# ML estimates for real and hypothetical materials (not first-principles results)

We ran ML-r2SCAN meta-GGA on Fe₃Tl₂B₂ (P2/m) and found that its cohesion energy is 4.25 eV per atom.
We ran ML-r2SCAN+rVV10 on CsAg7Hg8S8 (P4/nmm) and found that its cohesion energy is 2.40 eV per atom.
When Mo₃Al₄Si₂ (I4mm) is calculated with ML-r2SCAN meta-GGA, the cohesion energy is 4.89 eV per atom.
We ran ML-r2SCAN meta-GGA on Pa(PPd₄)₃ (Fm3̄c) and found that its cohesion energy is 4.60 eV per atom.